Surrogate-model predictions for real and hypothetical materials.

Q: What does ML-r²SCAN and r²SCAN+rVV10 give for GeLuRbSe₃ [P2₁/m]?
A: The εs is 13.1.

Q: What does ML-DFT (r2SCAN) give for S₆Sb₃Sc [Pbam]?
A: The εs is 35.6.

Task: estimate the ML-DFT (r2SCAN) result for Bi2SO6 [P212121].
Answer: εs 32.3

Task: estimate the ML-r²SCAN and r²SCAN+rVV10 result for Ba2SiSe4 [P21/c].
Answer: εs 12.7

Task: estimate the ML-r²SCAN and r²SCAN+rVV10 result for CsSrYBr6 [P-31c].
Answer: εs 5.51

Task: estimate the ML-r²SCAN and r²SCAN+rVV10 result for AtCl₃ [Cmc2₁].
Answer: εs 10.0

Q: What does ML-DFT (r2SCAN) give for SrCa2SnTe4 [Fmm2]?
A: The εs is 31.4.

Task: estimate the ML-DFT (r2SCAN) result for Ba2DyNbO6 [C2/m].
Answer: εs 41.9